1. CsHgScCl6 in P312: ML-r²SCAN + SOC energy separation of the spin-split valence bands 17.0 meV
2. monoclinic Ti$_{3}$Fe$_{5}$As$_{4}$ in Pm: ML-DFT-r2SCAN electrical resistivity times electron mean free path (ρ·λ) for transport along the best axis 37 ×10⁻¹⁶ Ω m²